Machine-learning estimates, not calculations

compound; space group; system; theory; remark; result
ZrSiO4; I41/amd; F atom occupying an O site paired with La replacing a Zr atom; ML-predicted HSE06; -; binding energy for E_F pinned at mid-gap 0.61 eV
θ-Al2O3; -; nearest-neighbour pair of interstitial K and one Ga atom in place of a host Al atom; ML-HSE06; shallow levels aren't counted; position of the +1/-1 level above the VBM 5.93 eV
HfO2; Pca21; Mg on Hf's site next to Ni on Hf's site; ML-predicted HSE06; -; binding energy of the complex formed via Mg_Hf(-2) + Ni_Hf(-3) → Mg_Hf–Ni_Hf(-5) -0.64 eV
beta-Ga2O3; -; beryllium atom at an interstitial site paired with a lithium interstitial; estimated HSE06; -; equilibrium binding energy at the host's own trapped hole's level -0.56 eV
α-quartz SiO2; -; Ge_Si-C_i complex; ML-estimated HSE06; -; stabilization energy of the pair in Ge_Si(0) + C_i(+1) → Ge_Si–C_i(+1) 0.28 eV
CaF2; Fm-3m; C on F's site next to interstitial vanadium (V, which isn't a vacancy); estimated DFT-HSE06; shallow levels aren't counted; transition level (7+/5+) above Ev 2.99 eV
AlN; P63mc; Mo migration by the interstitial mechanism, wurtzite, charge 0; ML-predicted r2SCAN; -; kinetic barrier to long-range diffusion 2.27 eV
zinc-blende ZnTe; -; 0 state of P atom at an interstitial site; ML-predicted HSE06; -; energy barrier for diffusion (excluding formation) 0.63 eV
cuprite Cu2O; -; first-neighbour pair formed by an extra Ni atom between lattice sites and substitutional N on the O site; ML-estimated HSE06; shallow levels aren't counted; transition level above valence band (0/-1) 1.59 eV
monoclinic ZrO2; -; first-neighbour pair formed by the N interstitial and the V_O defect; ML-predicted HSE06; shallow levels aren't counted; E(+4/+3) − E_VBM 1.4 eV
wurtzite ZnO; -; +2 state of diffusing Mo interstitials; estimated r2SCAN; -; kinetic barrier to long-range diffusion 1 eV
cubic scandium oxide; -; vanadium interstitial defect adjacent to gallium incorporated on the oxygen sublattice; ML-estimated HSE06; shallow levels aren't counted; (−1/0) defect level below the bottom of the conduction band 1.21 eV